Estimated by a model fitted to DFT

1. P6/mmm LaZn5 (0001) on a Pm-3m SrHg (111) substrate: ML-predicted r²SCAN+rVV10 work of separation 2.04 J/m²
2. Ti5Si3 (10−10)/Fe (110) interface: ML-predicted r²SCAN+rVV10 (remark: this method has passed no lab check, and failed one on pairs that react) work of separation 4.52 J/m²
3. P-6m2 LiPd (10-11) on a R-3m B13C2 (0001) substrate: ML-predicted r²SCAN+rVV10 work of separation 3.53 J/m²
4. Fm-3m TiC (100) on a P6_3/mmc Hf (10-11) substrate: ML-predicted r²SCAN+rVV10 work of separation 3.83 J/m²
5. R-3m BaGeF6 (01-12) on a Fm-3m Cs2SnCl6 (100) substrate: ML-predicted r²SCAN+rVV10 work of separation 0.24 J/m²
6. R3m KBrO3 (11-20) on an I-42d AgGaS2 (110) substrate: ML-predicted r²SCAN+rVV10 work of separation 0.46 J/m²
7. Fm-3m Ca (111) on an Immm Nb3B4 (001) substrate: ML-predicted r²SCAN+rVV10 work of separation 2.16 J/m²
8. Pnma SnS(100) on P-3m1 SrMg2Sb2(10-11): ML-predicted r²SCAN+rVV10 work of separation 0.47 J/m²
9. Im-3m Mo (110) on a R-3m RbDyS2 (10-11) substrate: ML-predicted r²SCAN+rVV10 (remark: this method failed a lab check: work of separation) work of separation 1.39 J/m²
10. Pnma NiGe(011) on C2/m Hf2Te(100): ML-predicted r²SCAN+rVV10 work of separation 1.9 J/m²
11. F-43m ZnTe (110) on an I4/mmm Ba2ZrO4 (001) substrate: ML-predicted r²SCAN+rVV10 work of separation 0.41 J/m²
12. Pm-3m LaCd (111) on a C2/m Sr2Ru3O10 (100) substrate: ML-predicted r²SCAN+rVV10 work of separation 4.18 J/m²
13. Fd-3m Pd13Te3 (100) on a Pm-3m ZrRh3 (100) substrate: ML-predicted r²SCAN+rVV10 work of separation 3.93 J/m²
14. Pm-3m SrHg (100) on a Fdd2 Y3Ge5 (011) substrate: ML-predicted r²SCAN+rVV10 work of separation 1.95 J/m²
15. I41/amd ScVO4(101) on P-3m1 ZrSe2(0001): ML-predicted r²SCAN+rVV10 work of separation 0.36 J/m²
16. Pmmn Cu3Sn (021) on an I4_1/amd Mg2NF (101) substrate: ML-predicted r²SCAN+rVV10 (remark: this method failed a lab check: work of separation) work of separation 1.1 J/m²
17. Pm-3m Ti3AlN (111) on a Fm-3m Tl2PtCl6 (111) substrate: ML-predicted r²SCAN+rVV10 (remark: this method failed a lab check: work of separation) work of separation 2.39 J/m²
18. Fm-3m ZrC (100) on a F-43m BeS (110) substrate: ML-predicted r²SCAN+rVV10 (remark: this method failed a lab check: work of separation) work of separation 1.12 J/m²
19. C2/m CoGe(110) on I41/amd TiO2(112): ML-predicted r²SCAN+rVV10 (remark: this method failed a lab check: work of separation) work of separation 0.89 J/m²
20. Pmmn Cu3Sn(100) on P-6m2 MoC(10-10): ML-predicted r²SCAN+rVV10 work of separation 3.06 J/m²
21. I4/mcm CoSn2(101) on Fm-3m Co2FeGa(100): ML-predicted r²SCAN+rVV10 work of separation 2.68 J/m²
22. P4/nmm BiOF (001) on a Cmcm Ta3N5 (110) substrate: ML-predicted r²SCAN+rVV10 work of separation 0.93 J/m²
23. P6/mmm LaGa2 (0001) on a P6_3mc MoN (11-20) substrate: ML-predicted r²SCAN+rVV10 work of separation 2.7 J/m²
24. P-3m1 Sb2Te (0001) on a P4/mbm Mo3B2 (100) substrate: ML-predicted r²SCAN+rVV10 work of separation 2.42 J/m²